ML-r²SCAN gives Al3InFeN5 [P2/c] a single-crystal elastic constant C12 of 126 GPa. ML-r2SCAN+U predicts that Ni2WO5 [Pbca] has a μ_0M_s of 0.000 T.